Machine-learning estimates, not calculations

With ML-predicted HSE06 hybrid DFT, we obtain for the Sn(Si)–V(C) complex in 4H-carborundum a binding energy of the complex (Sn(Si)^{0} + V(C)^{0} ⇌ (Sn(Si)–V(C))^{0}, energy cost of separating the pair) of 1.66 eV.
With estimated HSE06 hybrid DFT, we obtain for the C(Al)–Sr(Al) complex in α-aluminium oxide a binding energy of the complex (C(Al)^{+} + Sr(Al)^{+} ⇌ (C(Al)–Sr(Al))^{2+}, energy cost of separating the pair) of 1.35 eV.
With ML-predicted HSE06 hybrid DFT, we obtain for the O(N)–Y(Al) complex in wurtzite aluminium nitride (space group #186) a binding energy of the complex (O(N)^{-} + Y(Al)^{0} ⇌ (O(N)–Y(Al))^{-}, energy cost of separating the pair) of 0.95 eV.
With estimated HSE06 hybrid DFT, we obtain for the Se(O)–Zr(Si) complex in hafnium orthosilicate (space group #141) a binding energy of the complex (Se(O)^{2+} + Zr(Si)^{0} ⇌ (Se(O)–Zr(Si))^{2+}, energy cost of separating the pair) of 1.05 eV.
With estimated HSE06 hybrid DFT, we obtain for the Co(i)–Mn(i) complex in elemental silicon-I a binding energy of the complex (Co(i)^{+} + Mn(i)^{+} ⇌ (Co(i)–Mn(i))^{2+}, energy cost of separating the pair) of 0.06 eV.
Calculations on the Lu(In)–Li(i) complex in ZB indium(III) phosphide with ML-estimated HSE06 hybrid DFT yield a binding energy of the complex (Lu(In)^{0} + Li(i)^{+} ⇌ (Lu(In)–Li(i))^{+}, energy cost of separating the pair) of 0.02 eV.
With ML-estimated HSE06 hybrid DFT, we obtain for the Ag(Si)–Si(i) complex in quartz (silicon dioxide) (space group #154) a binding energy of the complex (Ag(Si)^{3-} + Si(i)^{2+} ⇌ (Ag(Si)–Si(i))^{-}, energy cost of separating the pair) of 5.94 eV.
With ML-predicted HSE06 hybrid DFT, we obtain for Cl on O's site next to P on Y's site in cubic Y2O3 (space group Ia-3) a binding energy of the complex (Cl(O)^{+} + P(Y)^{0} ⇌ (Cl(O)–P(Y))^{+}, energy cost of separating the pair) of 1.22 eV.